Machine-learning estimates, not calculations

Formula  Functional  Remark  Separation work [J m-2]
Ni3Sn4(100) [C2/m]/NaTmS2(10-14) [R-3m] interface  ML-r2SCAN+rVV10  this method failed a lab check: work of separation  1.36
Ta3AlC2(0001) [P63/mmc]/Fe4N(111) [Pm-3m] interface  ML-r2SCAN+rVV10  -  5.27
I41/amd YSi2(001) on Fd-3m NdPt2(100)  ML-r2SCAN+rVV10  -  3.56
P42/mnm GeO2(110) on R3c Ag3AsSe3(11-20)  ML-r2SCAN+rVV10  -  0.5